Machine-learning estimates for materials that may not exist (not simulated directly)

## Mo(110) on B-ended MoB2(0001) (rhombohedral MoB2 structure)
ML-r2SCAN+rVV10 results
remark: this method failed a lab check
work of separation W_sep: 5.35 J/m^2

## Al(111)/rutile-structured IrO2(110)
ML-r2SCAN+rVV10 results
remark: this method failed a lab check
work of separation W_sep: 3.70 J/m^2

## Pb(001)/tugarinovite-structured MoO2(100)
ML-r2SCAN+rVV10 results
remark: this method failed a lab check
work of separation W_sep: 0.68 J/m^2

## Pt(001)/rock salt-structured ZrN(110)
ML-r2SCAN+rVV10 results
remark: this method failed a lab check
work of separation W_sep: 4.33 J/m^2